Surrogate-model predictions for possibly hypothetical materials:

RbNaSe [Pnma], at 300 K
functional: ML-r²SCAN+rVV10
median MFP of heat-carrying phonons: 13 nm

TmV3O9 [C2/c], at 300 kelvin
functional: ML-r2SCAN
median MFP of heat-carrying phonons: 5 nm